These calculated values have been blurred a little, so none is exact.

For Be migration by the vacancy mechanism in BN (F-43m, zinc-blende, on B's site, paired with a vacancy of B, charge -4) (remark: The guest and the vacancy have formal charges of one sign, so they may repel, and be kept together only by the definition), approximate r2SCAN gives the barrier to long-range migration in three dimensions as 3.9 eV.
The predicted association energy (neutral defects, positive = bound) for a S-on-C substitution adjacent to a Sc-on-Si substitution (SC–ScSi) in 4H-CSi, using approximate HSE06, is 3.8 eV.
Approximate r2SCAN | F migration by the interstitial mechanism in ZrSiO4 (I41/amd, zircon-type, charge -1) | upper bound on the 3D migration barrier | 0.70 eV
If you need the diffusional activation energy for migration of the Pd<sub>Au</sub>–V<sub>Au</sub> pair in Au, approximate r2SCAN gives 1.5 eV.
Question: For the SnSe<sub>2</sub>/BiTeCl vdW heterojunction (remark: this method failed a lab check: barrier for holes), what is the valence band lineup (bottom layer measured from the top layer) in approximate r2SCAN+rVV10 with HSE06 band edges? Answer: -0.45 eV.
For Mg solute in Rh at 600 K, the segregation energy at the most favourable site at the approximate r2SCAN level of theory is -0.46 eV.
